- GaAs0.125P0.875/Al0.3125Ga0.6875P on GaAs(001): ML-HSE06+SOC (remark: this method failed a lab check) ΔE_v (GaAs0.125P0.875 relative to Al0.3125Ga0.6875P) 0.23 eV